Answer: the room-temperature ML-estimated melting point of Pb$_2$TlI$_5$ (I4/mcm, #140) is 630 K.

Ta$_4$Te$_9$Cl$_4$O's ML-estimated atomic volume Ω is 27 Å³.

Ag2ZnSn0.5Ge0.5S4 has an ML-estimated bandgap of 2.48 eV.

Yes — the room-temperature ML-estimated refractive index of CaY$_2$Se$_4$ is 2.52.

The ML-estimated band gap E_g shown by GeSe$_{0.13}$O$_{0.87}$ is 1.45 electron volts.

For the model, Cu$_{1.1}$Pt$_{0.83}$Pd$_{0.14}$Bi$_{0.679}$Sb$_{0.291}$S$_{2.96}$ gets an ML-estimated fundamental band gap of 1.1 electron volts.

Ba$_3$Ge$_2$As$_4$ possesses an ML-estimated total thermal conductivity of 0.0100 W/(cm K).

# room-temperature ML-estimated band gap for Sn0.1Mg0.9Se
value = '3.28 electronvolts'

The ML-estimated thermal conductivity associated with GaBe$_3$Ca$_3$Sb$_5$ is 2.98 W/(m K).

PdIn$_3$Li: ML-estimated hardness = 35.2 GPa

Reminder to self: ML-estimated average atomic volume of TaAg$_3$O$_4$ = 13.37 Å³/atom.

material=CdF7Mg2Na, property=ML-estimated volume modulus, value=70 GPa

Rb$_2$HIrC$_6$N$_6$ (Fm-3m, #225) is characterized by an ML-estimated ionization energy of 8.56 eV.

fwiw the ML-estimated fundamental band gap of BaYOSe is 1.1 eV

Students should remember that La5TbCuO10 has an ML-estimated average atomic volume of 14.45 Å³.

Key facts about Ca$_3$P$_3$ClO$_{10}$
• ML-estimated high-frequency permittivity: 2.85